ML estimates for real and hypothetical materials:

According to ML-r2SCAN+U, YMg₃ScGe₄O₁₂ (P1, No. 1) has a widest phonon gap of 36 cm-1.